monolayer PtSe2 on a TaSe2 electrode by ML-r2SCAN+rVV10 with HSE06 band edges (remark: this method failed a lab check) -> Schottky barrier to the conduction band 1.29 eV
triclinic Zr3MoRh2 (space group P-1) by ML-r2SCAN -> plasma frequency 3.27 eV
Cs3VO4 (space group Pnma) by ML-HSE06, on the structure from r2SCAN -> HSE06 electronic dielectric constant 2.82
a-Si–B–Ba–O (17.7 at.% Si, 14.3 at.% B, 5.6 at.% Ba and 62.4 at.% O) by ML-r2SCAN+rVV10 (remark: a learned potential made the glass) -> mass density 2.81 g/cm3
triclinic Ge2Ir2O3(011) surface (space group P-1) by ML-r2SCAN -> surface energy σ 0.75 J/m²
amorphous Zr52Ga48 oxynitride with 42% N by ML-r2SCAN+rVV10 (remark: a learned potential made the glass) -> formation energy -2.15 eV/atom
In2AlP3 (space group Imm2), (110) surface by ML-r2SCAN -> surface energy σ 0.81 J/m²
cubic AlAs2 (space group Pa-3) by ML-r2SCAN (remark: without LO-TO splitting) -> ω_max(Γ) 297 cm-1
Zn(0001) on a CdF2(110) substrate by ML-r2SCAN+rVV10 (remark: this method failed a lab check) -> work of separation W_sep 0.81 J/m²
6H-SiC(0001) contacted by TiAl by ML-r2SCAN with HSE06 band edges (remark: this method failed a lab check) -> Schottky barrier to the conduction band 0.67 eV
crystalline NbWC2/HfSiO4 stack, interfacial oxygen 4.5 nm⁻² by ML-r2SCAN (remark: a learned potential made the glass; this method failed a lab check) -> effective gate work function φ_m,eff 4.40 eV
tetragonal Tb2Pd2Sn (space group P4/mbm), (Sn_Pd + Pd_Sn) defect complex, charge: 0 by ML-r2SCAN -> defect formation energy E_form of a closely spaced antisite pair 1.48 eV
BL PdCl2 by ML-r2SCAN+rVV10 (remark: this method failed a lab check) -> ideal work of separation 0.258 J/m²
hexagonal Ca2AlCN (space group P63/mmc) by ML-HSE06 -> estimated VBM–CBM gap 1.36 eV
LiMnP2O7 (space group P21), (100) surface by ML-r2SCAN+rVV10 -> surface energy σ 0.75 J/m²
Pt (space group Fm-3m), dilute Pd solute by ML-r2SCAN -> solution energy relative to the elemental solute -0.21 eV
hexagonal HfS2 (space group P63/mmc), Li at an interstitial site by ML-HSE06 (remark: further charges may be stable) -> E(+/0) - E_VBM 1.87 eV
Li2Mg2(SO4)3 (space group Pbcn), Na on O's site, in the growth that favours it most by ML-r2SCAN with HSE06 band edges (remark: further charges may be stable) -> defect formation energy at mid-gap 2.45 eV
a-Si–Al–Ge–O (19.5 at.% Si, 9.1 at.% Al, 6.3 at.% Ge and 65.2 at.% O) by ML-r2SCAN+rVV10 (remark: a learned potential made the glass) -> formation energy -2.76 eV/atom
orthorhombic BeHI (space group Cmc21) by ML-r2SCAN+rVV10 -> electron effective mass m* 0.61 mₑ
tetragonal Pd2AuBi (space group P4/mmm) by ML-r2SCAN -> intrinsic resistivity at 300 K 22.4 μΩ-cm
triclinic CuNiGe2O6 (space group P-1) by ML-r2SCAN -> effective mass of a hole (m*_h) 9.2 mₑ
rhombohedral BaAg3ZnNb3O12 (space group R-3) by ML-r2SCAN -> K_0 169 GPa
triclinic BaAl2TeO6(010) surface (space group P-1) by ML-RPBE -> O adsorption energy (RPBE) 2.75 eV
cubic Cs4Ba4Os3Ru3(332) surface (space group I-43d) by ML-r2SCAN -> surface energy σ 0.23 J/m²
monoclinic CsAlBr4(11-1) surface (space group P21/c), from the bulk band edges by ML-HSE06 -> valence band maximum below the vacuum level 7.70 eV
monolayer α-In2Se3 (octahedral In down) on a TaN(100) electrode by ML-r2SCAN+rVV10 -> unrelaxed interfacial cleavage energy 2.91 J/m²
TiFe6Ga (space group P4/mmm), (103) surface by ML-r2SCAN -> workfunction 4.25 eV
tetragonal TiPdPb (space group P-4), (Ti_Pb + Pb_Ti) defect complex, charge: 0 by ML-r2SCAN -> defect formation energy E_form of a closely spaced antisite pair 1.95 eV
β-Al0.25In0.25Ga1.5O3–β-AlGaO3 heterointerface, strained to β-AlIn0.5Ga0.5O3 (010) by an ML model of a dielectric-dependent hybrid + spin-orbit coupling (remark: this method failed a lab check) -> E_v(first layer) - E_v(second layer) 0.01 eV
monoclinic Ba7Ca7Si2N12 (space group P21) by ML-r2SCAN -> optical dielectric constant 5.94
K3PtAl3O8 (space group P1) by ML-r2SCAN -> K_0 65 GPa